Surrogate-model predictions

Fm-3m LaTe(100) on P213 RuSi(110)
functional: surrogate r2SCAN+rVV10
remark: this method failed a lab check: work of separation
work of separation per unit area: 2.11 J m⁻²

film of TaSb₂(20-1) (C2/m) on BaHfN₂(001) (P4/nmm)
functional: surrogate r2SCAN+rVV10
remark: this method failed a lab check: work of separation
work of separation per unit area: 0.87 J m⁻²

film of PrHg(111) (Pm-3m) on BaCl₂(001) (Pnma)
functional: surrogate r2SCAN+rVV10
remark: this method failed a lab check: work of separation
work of separation per unit area: 0.72 J m⁻²

film of SrBi₂Ta₂O₉(110) (Cmc2₁) on BaPdS₂(110) (Cmcm)
functional: surrogate r2SCAN+rVV10
work of separation per unit area: 0.93 J m⁻²